Estimates, from a fitted model

For each compound: ML-estimated coefficient of thermal conductivity [W/(m K)]; ML-estimated average volume per atom [Å³]
In₄HgAs₄S is 2.19 27.4
Ti3C0.129N1.161 (R-3m) is 16.6 12.95
CrMo2P6 is 11.5 13.94
BaH₂S₂ is 2.27 21.5
Er₂Lu₂Yb₂C₆O₂₁ is 3.18 12.05
KYTe₂O₈ is 2.89 14.00
LiNO₂ is 2.54 11.09
Eu4GdN3O10 is 2.26 13.31
Ni₀.₉AsRh₀.₁ is 11.5 14.27
HgCa₂I₆ is 0.67 40.2
HgMgRb₅KTe₅ is 0.436 40.7
KDy3CdSb4 is 1.13 30.6
GdAgRb₂Cl₆ (Fm3̄m, no. 225) is 0.58 29.8
Y₆Sr₂Yb₄S₃O₁₄ is 3.47 15.41
Fe₃YRb₂Ge₂O₁₁ is 2.76 14.75
Sr4GdB3O10 is 1.53 13.62